# Estimates from a network trained on simulations for possibly hypothetical materials

ML-r2SCAN gives monoclinic PtZnBi2O6 [C2/c, #15] an electron mass (along c) of 0.57 m_e.
ML-r2SCAN+U gives monoclinic Ni2SbSO4 [Pm, #6] a states at the Fermi level of 0.099 per eV per atom.
ML-r2SCAN gives orthorhombic Ni5Co [Cmmm, #65] a largest spin moment within a sphere of 2.05 μB.
ML-r2SCAN and HSE06 gives rhombohedral CrY3S6 [R-3, #148] a total infrared intensity of 5308 km/mol.
ML-r2SCAN predicts that orthorhombic PtPdLa2Ge4 [Amm2, #38] has a lowest plasma frequency of 2.81 eV.
ML-r2SCAN+rVV10 gives Ag4SnSe5 [P1] an isochoric specific heat at 298 K of 0.255 J/(g K).
ML-r2SCAN predicts that rhombohedral Cu2AlNiLa6 [R3, #146] has a reflectance (450 nm) of 56.4 %.
ML-r2SCAN+rVV10 gives monoclinic RuNaRb2Cl6 [C2/m, #12] a distance to the next conduction band of its spin of 1.19 eV.
ML-r2SCAN predicts that trigonal V2Zr7C9 [P-31m, #162] has an isochoric specific heat at 298 K of 0.398 J/(g K).
ML-r2SCAN gives tetragonal GaNi12Hf3 [P4/mmm, #123] an interband ε2 (1 eV) of 31.9.
ML-r2SCAN predicts that Y4Bi3Ni [P-3m1] has an elastic constant (C11) of 109 GPa.
ML-r2SCAN+rVV10 shifted to the HSE06 gap gives triclinic La4H16OsN4O13F9 [P-1, #2] a refractive index at long wavelengths of 1.63.